Estimates, from a fitted model

For each compound: ML-estimated band gap [eV]; ML-estimated Debye temperature Θ_D [K]; ML-estimated formation enthalpy [eV/atom]; ML-estimated total thermal conductivity [W/mK]
Cu3CsBa2S5 = 0.8, 232, -1.24, 0.61
CuO0.9Cl0.1 = 1.4, 327, -0.78, 3.39
MgRbBr3 = 6.3, 167, -1.96, 0.72
Zn0.92Co0.08O = 3.3, 421, -1.75, 11.7
BaTi0.86Mn0.14O3 = 2.8, 428, -3.32, 2.34
Sc0.2Nd0.8VO4 = 3.4, 413, -3.14, 5.6
Ni0.2Mg0.8O = 4.5, 842, -2.71, 16.8
KCSAs = 2.8, 178, -0.28, 1.76
RhIr3Er3O12 = 0.38, 372, -2.17, 3.98
Ba2CaW0.9Mo0.1O6 = 3.3, 380, -3.04, 2.39
Si0.85Ge0.15O2 = 7.5, 534, -2.97, 3.86
SrCaCr2O8 = 2.6, 382, -2.44, 3.92
VSe4 = 0.9, 160, -0.44, 1.66
Tl1.2Li0.8TeS3 = 1.9, 169, -0.43, 0.65
Sn0.832O0.856Zr0.0062Ti0.3058 = 0.78, 305, -1.74, 5.2
Sb2Te2.61O0.39 = 0.41, 169, -0.23, 0.83
Cd0.988Sb0.012O = 2.5, 338, -1.33, 6.6
Fm-3m Cs2SnBr1.9Cl4.1 = 3.8, 125, -1.70, 0.62
P4/mmm GdAl2ClO4 = 6.1, 484, -3.38, 4.08
Al6Eu2Li6Se3O12 = 2.9, 438, -2.80, 3.77
Ho1.6Ca0.4O3 = 5.7, 405, -3.81, 2.65
GaLaBa2O5 = 4.9, 346, -3.05, 1.72
BaNa2SiS4 = 4.2, 269, -1.60, 1.34
Sr5CaIr3O12 = 0.40, 352, -2.28, 1.89
In2Rb2GeSe6 = 2.2, 157, -0.88, 0.67
MgZnCd2Se3.85S0.15 = 2.5, 215, -0.93, 2.25
HgCdGeSe4 = 1.6, 180, -0.43, 0.84
LiSb3BaS6 = 1.9, 216, -0.86, 0.70
Na0.7K0.3AsSe2 = 1.9, 176, -0.62, 0.89
I-42d Ga0.04Al1.96GeSe = 1.8, 338, -0.46, 8.3
Hg3Bi2Se2Cl8 = 3.1, 134, -0.80, 0.377
Ba2As1.34Bi0.66Se5 = 1.2, 191, -1.16, 0.462